Estimates for ideal, clean interfaces

When I4/mcm Zr2Si(101) on P-6m2 MoC(10-10) is calculated with estimated r2SCAN+rVV10, the W$_{sep}$ is 3.9 J/m2.
We ran estimated r2SCAN+rVV10 on Pm$\bar{3}$n V$_3$Si(100) on top of Fm$\bar{3}$m Ag(111) and found that its W$_{sep}$ is 2.5 J/m2.
We ran estimated r2SCAN+rVV10 on I4$_1$/amd YSi$_2$(103) on top of R$\bar{3}$m AgInO$_2$(01$\bar{1}$2) (remark: this method failed a lab check: work of separation) and found that its W$_{sep}$ is 1.4 J/m2.
We ran estimated r2SCAN+rVV10 on P41212 SiO2(001) on Fm-3m Ar(110) and found that its W$_{sep}$ is 0.1 J/m2.
We ran estimated r2SCAN+rVV10 on Pb(001) on B-ended AlB2(0001) (aluminium diboride structure) (remark: this method has passed no lab check, and failed one on pairs that react) and found that its W$_{sep}$ is 1.3 J/m2.
When Fm$\bar{3}$m Pt(100) on top of I$\bar{4}$2d AgAlS$_2$(101) is calculated with estimated r2SCAN+rVV10 (remark: this method failed a lab check: work of separation), the W$_{sep}$ is 2.1 J/m2.
We ran estimated r2SCAN+rVV10 on Fddd TiSi2(001) on Im-3m Li(111) and found that its W$_{sep}$ is 1.9 J/m2.
When C2 Ni5Ge3(100) on F-43m BP(110) is calculated with estimated r2SCAN+rVV10 (remark: this method failed a lab check: work of separation), the W$_{sep}$ is 2.5 J/m2.
When the Ga-terminated Ti$_2$GaC(0001)/In(101) interface is calculated with estimated r2SCAN+rVV10 (remark: this method has passed no lab check, and failed one on pairs that react), the W$_{sep}$ is 1.5 J/m2.
We ran estimated r2SCAN+rVV10 on I4/mmm Sm2O2Te(103) on Fm-3m PbSe(110) and found that its W$_{sep}$ is 0.6 J/m2.
We ran estimated r2SCAN+rVV10 on Im$\bar{3}$m V(110) on top of P6$_3$/mcm Zr$_5$Al$_3$C(10$\bar{1}$0) and found that its W$_{sep}$ is 3.8 J/m2.
When Fm$\bar{3}$m Rh(111) on top of C2/m AlNbO$_4$(20$\bar{1}$) is calculated with estimated r2SCAN+rVV10 (remark: this method failed a lab check: work of separation), the W$_{sep}$ is 0.8 J/m2.
We ran estimated r2SCAN+rVV10 on I4$_1$/amd Sn(101) on top of P6$_3$/mmc K$_3$P(10$\bar{1}$0) (remark: this method failed a lab check: work of separation) and found that its W$_{sep}$ is 0.8 J/m2.
When the Ti-terminated CaTiO$_3$(010)/Cd(0001) interface is calculated with estimated r2SCAN+rVV10 (remark: this method failed a lab check: a work of adhesion's change between two substrates), the W$_{sep}$ is 0.6 J/m2.
When P2$_1$3 PtAl(110) on top of Pnma NiSi(001) is calculated with estimated r2SCAN+rVV10, the W$_{sep}$ is 3.3 J/m2.
We ran estimated r2SCAN+rVV10 on Cmce CoGe2(110) on Cmcm Sr2Ta2O7(010) (remark: this method failed a lab check: work of separation) and found that its W$_{sep}$ is 0.7 J/m2.
We ran estimated r2SCAN+rVV10 on I4/mmm TiH$_2$(101) on top of P6$_3$mc CdSe(10$\bar{1}$0) (remark: this method failed a lab check: work of separation) and found that its W$_{sep}$ is 0.8 J/m2.
When R$\bar{3}$m PtCoO$_2$(0001) on top of P2$_1$/m PbTi$_3$O$_7$(001) is calculated with estimated r2SCAN+rVV10 (remark: this method failed a lab check: work of separation), the W$_{sep}$ is 2.6 J/m2.
We ran estimated r2SCAN+rVV10 on P6$_3$/mmc Ta$_3$AlC$_2$(0001) on top of Pm$\bar{3}$n Nb$_3$Sn(110) and found that its W$_{sep}$ is 4.7 J/m2.
We ran estimated r2SCAN+rVV10 on Fm-3m LaBi(100) on Pm-3m MgAu(110) and found that its W$_{sep}$ is 1.3 J/m2.
We ran estimated r2SCAN+rVV10 on C2/m Nb$_6$C$_5$(021) on top of Fm$\bar{3}$m Cu(111) and found that its W$_{sep}$ is 2.8 J/m2.
We ran estimated r2SCAN+rVV10 on P63/mcm Nb5N6(0001) on Pm-3m TiTc(100) and found that its W$_{sep}$ is 2.8 J/m2.
When P63/mmc Zr(10-10) on R-3 CaSnO3(01-12) is calculated with estimated r2SCAN+rVV10 (remark: this method failed a lab check: work of separation), the W$_{sep}$ is 3.4 J/m2.
When P$\bar{4}$m2 CdZnTe$_2$(112) [zincblende (110)] on top of Fm$\bar{3}$m NaI(110) is calculated with estimated r2SCAN+rVV10, the W$_{sep}$ is 0.5 J/m2.